# ML estimates for known or invented materials

crystal & space group & theory & result \\
\hline
In4RbK3F16 & P31, No. 144 & ML-r2SCAN meta-GGA & m_e* in the ab plane 0.62 m₀ \\
Al2Zn3Te6 & R3, No. 146 & ML-r2SCAN meta-GGA & max. coupling kt² 0.16 % \\